Q: What does ML-DFT (r2SCAN) give for amorphous Fe54Y34Hf12 (remark: a learned potential made the glass)?
A: The volumetric mass density is 6.9 g/cc.

Q: What does ML-r2SCAN+rVV10 give for amorphous 65.2SiO2·12.4Al2O3·22.5TiO2 (remark: a learned potential made the glass)?
A: The volumetric mass density is 2.6 g/cc.